Estimated by a model fitted to DFT

estimated hybrid DFT (HSE06) predicts that a Nb–Li defect pair (Nb_Hf–Li_i) in monoclinic hafnium oxide (P21/c) (remark: shallow levels aren't counted) has an ε(2−/1−) − Ev of 5.66 eV.